Machine-learning estimates, not calculations

We ran estimated HSE06 on the Si_O-Cuᵢ complex in polar orthorhombic hafnium oxide in Pca2₁ (remark: shallow levels aren't counted) and found that its transition level (+1/-1) above E_v is 3.13 eV.